Estimates for ideal, clean interfaces

Crystal & Theory & Interface separation energy [J m⁻²] \\
\hline
Pm-3m ZrRh$_{3}$ (110) on a R-3m B$_{13}$C$_{2}$ (0001) substrate & ML-predicted r²SCAN+rVV10 & 4.39 \\